A fitted model's guesses for known or invented materials

Crystal & Functional & Remark & Work of adhesion W$_{ad}$ for rigid separation [J m-2] \\
\hline
amorphous ZrO$_{2}$/crystalline MoWC$_{2}$ interface & ML-r²SCAN & a learned potential made the glass & 1.54 \\
SbW on amorphous HfO2 with 4.5 O/nm² between them & ML-r²SCAN & a learned potential made the glass & 1.76 \\
amorphous Al$_{2}$O$_{3}$/Ca$_{3}$Ni interface, with 7 O/nm² at the interface & ML-r²SCAN & a learned potential made the glass & 2.39 \\
amorphous Al$_{2}$O$_{3}$/crystalline Mo$_{3}$TiN$_{4}$ interface & ML-r²SCAN & a learned potential made the glass & 1.44 \\
amorphous ZrO$_{2}$/largely disordered Nb$_{3}$Ni interface & ML-r²SCAN & a learned potential made the glass & 3.58 \\
amorphous HfSiO$_{4}$/BaTa interface & ML-r²SCAN & a learned potential made the glass & 2.29 \\
amorphous HfSiO$_{4}$/Hf$_{3}$Mn interface & ML-r²SCAN & a learned potential made the glass & 2.88 \\
amorphous HfO$_{2}$/MgRu interface, with 7 O/nm² at the interface & ML-r²SCAN & a learned potential made the glass & 3.57 \\
NbCu on amorphous SiO2 & ML-r²SCAN & a learned potential made the glass & 0.90 \\
amorphous ZrO$_{2}$/Ni$_{3}$Hf interface & ML-r²SCAN & a learned potential made the glass & 2.85 \\
LuW on amorphous Al2O3 & ML-r²SCAN & a learned potential made the glass & 3.43 \\
amorphous HfO$_{2}$/NiPd interface, with 7 O/nm² at the interface & ML-r²SCAN & a learned potential made the glass & 2.37 \\